Compound	Symmetry	System	Functional	Remark	Result
CaMg2Pd2	I4/mmm	-	ML-DFT-r2SCAN	-	reflectivity at the dip wavelength 49.8 %
ScPt(110)/Ac(111) interface	-	-	ML-r2SCAN+rVV10	-	minimum interfacial distance 3.00 Å
Na4MnTeO6	P-1	-	ML-r2SCAN+U	-	elastic modulus 128 GPa
C19H15N3OS	P21	temperature: 300 K	ML-DFT-r2SCAN	-	heat-capacity-weighted mean anharmonic linewidth relative to frequency (%) 4.14
gallium rhodium antimonide GaRh2Sb	R-3m	-	ML-r2SCAN+rVV10	-	position of the lowest plasmon resonance 17.8 eV
ordered FeSb0.5As0.5	P3m1	-	ML-DFT-r2SCAN	-	position of the lowest plasmon resonance 18.2 eV
Zn-Co-La compound Zn2CoLa	Imm2	-	ML-DFT-r2SCAN	-	rms band velocity at the Fermi level 3.27 ×10⁵ m/s
amorphous (WO3)0.73(SiO2)0.27	-	-	ML-r2SCAN+rVV10	a learned potential made the glass	average number of nearest neighbors per cation 4.80